an ML model of a dielectric-dependent hybrid+SOC gives the SrZr₀.₅Ti₀.₅O₃/KNb₀.₂₅Sb₀.₇₅O₃ heterojunction on LaInO₃(001) (remark: this method failed a lab check) a barrier height for electrons going from the first layer to the second layer of -2.23 eV.
ML-DFT-r2SCAN predicts that a neutral Hf-site vacancy in ordered Hf₀.₅Ti₀.₅NbCuO₅ (space group Imm2) (Hf-rich conditions) has a ΔE_f of 9.80 eV.
ML-DFT-r2SCAN gives Ni5ZnTe8 (space group F-43m) a bulk modulus B_0 of 73 GPa.
ML-DFT-r2SCAN predicts that RhCu₃(0001) (space group P6₃/mmc) has an E_surf of 1.64 J/m^2.
ML-r²SCAN+rVV10 predicts that MgGa2Se4 (space group R-3m) (remark: without LO-TO splitting) has a highest optical phonon frequency at Γ of 349 cm-1.
ML-r²SCAN+rVV10 predicts that LaAgO (space group P4/nmm) has an estimated energy gap of 0.00 eV.
ML-r²SCAN+rVV10 gives rhombohedral NaInS₂(101̄4) grown on tetragonal BaTiO₃(210) (remark: this method failed a lab check) a separation work of 1.16 J/m^2.
ML-HSE06+SOC predicts that the In₀.₅Ga₀.₅As/In₀.₆₈₇₅Al₀.₃₁₂₅As heterojunction on AlP₀.₃₁₂₅Sb₀.₆₈₇₅(001) (remark: this method failed a lab check) has a barrier height for holes going from the first layer to the second layer of 0.18 eV.
ML-r²SCAN+rVV10 with HSE06 band edges gives Bi at the As position in Ba₂MgAs₂ (space group Cmc2₁) (remark: further charges may be stable) an ε(+/0) − E_v of 0.10 eV.
ML-DFT-HSE06 gives Si on Ge's site in CuAlGeS4 (space group I-4) (remark: further charges may be stable) an ε(0/−) − E_v of 2.69 eV.
ML-DFT-r2SCAN predicts that Ca₂Zn₄Si₃Pd (space group P4̄m2) has an estimated energy gap of 0.00 eV.
ML-r²SCAN+rVV10 gives cubic VH₂(111) grown on HfO₂(001) [Pbca] (remark: this method failed a lab check) a separation work of 1.29 J/m^2.
ML-DFT-HSE06 predicts that Ge₁₈Te₈₂ glass (at.%) (remark: a learned potential made the glass) has an estimated band gap (tail states excluded) of 1.23 eV.
ML-DFT-r2SCAN gives SmAuAl(001) (space group Pnma) a workfunction of 3.28 eV.
ML-PBEsol+SOC predicts that Ca₃Se₂N (space group P3̄m1) has a ρ(300 K) of 69 uOhm cm.
ML-r²SCAN+rVV10 gives Si₁₄Te₆₉S₁₇ glass (at.%) (remark: a learned potential made the glass) an elastic modulus of 17.3 GPa.
ML-r²SCAN+rVV10 predicts that paired Ba-on-Bi and Bi-on-Ba antisites in Ba₂BiFeSe₅ (space group Pnma) (charge: 0) has a formation energy of a close antisite pair of 1.33 eV.
ML-DFT-r2SCAN gives Sr₄Tl₂N (space group I4₁/amd) an E_form of -0.61 eV per atom.
ML-r²SCAN+rVV10 gives NaUH2Cl8 (space group P-1) an electron band mass of 18.8 m_e.
ML-r²SCAN+rVV10 predicts that ordered Zn₀.₂₅Cd₀.₇₅Te(110) (space group P4̄3m) has an E_surf of 0.38 J/m^2.
ML-r²SCAN+rVV10 with HSE06 band edges predicts that the CuAu(101)/La₂SiO₅(1̄01) interface has an n-type Schottky barrier of 3.18 eV.
ML-r²SCAN+rVV10 with HSE06 band edges predicts that the Au(111)/ScPO₄(100) interface has an n-type Schottky barrier of 2.59 eV.
ML-r²SCAN with HSE06's shift predicts that amorphous Hf73La27 oxynitride with 5% N (remark: a learned potential made the glass; this method failed a lab check) has an estimated Tauc gap energy E_T of 4.60 eV.
an ML model of the study of adsorption in HSE06+D4 (starting from r²SCAN's structures) gives Nd₂Hf₃Nb₂O₁₄(100) (space group Fd3̄m) a HSE06+D4 adsorption energy of hydrogen of -0.80 eV.
ML-r²SCAN+rVV10 gives ZrO₂–La₂O₃ glass (88.3 mol% ZrO₂, 11.7 mol% La₂O₃) (remark: a learned potential made the glass) an elastic modulus of 123 GPa.
ML-r²SCAN+rVV10 gives Bi₂ZnV₂O₉ (space group Cmc2₁) a bulk modulus B_0 of 72 GPa.
ML-DFT-r2SCAN predicts that a-HfSiO₄ with a Re₃Lu metal gate (remark: a learned potential made the glass; this method failed a lab check) has an EWF of 3.83 eV.
ML-DFT-HSE06 gives NaCu₃Cd₆Ga₄S₁₄ (space group C2) an estimated energy gap of 1.90 eV.
ML-DFT-r2SCAN predicts that ordered Al₁.₅In₀.₅PN (space group R3c) (temperature: 300 K) has a lattice thermal conductivity κ_pure of isotopically pure material of 44 W/(m K).
ML-HSE06+SOC gives the In₀.₈₇₅Ga₀.₁₂₅As₀.₈₇₅P₀.₁₂₅/In₀.₀₆₂₅Al₀.₃₇₅Ga₀.₅₆₂₅As₀.₁₈₇₅Sb₀.₈₁₂₅ heterojunction on InAs(001) (remark: this method failed a lab check) a barrier height for electrons going from the first layer to the second layer of 1.00 eV.
ML-DFT-r2SCAN gives YCu₂Si₆Ni₅Mo₂ (space group C2) an E_form of -0.50 eV per atom.
ML-r²SCAN+rVV10 with HSE06 band edges gives Im-3m Nb(110) on Cmc21 Si2N2O(010) (remark: this method failed a lab check) an n-type Schottky barrier of 3.56 eV.